A fitted model's guesses for known or invented materials

Within ML-DFT-r2SCAN, Ta4Mn2Al3Mg3 (space group C2/c) is found to have a ħω_p of 2.02 eV.

Al3RhCa2 (space group R-3m, no. 166) was studied in ML-DFT-r2SCAN, where its formation enthalpy equals -0.57 eV per atom.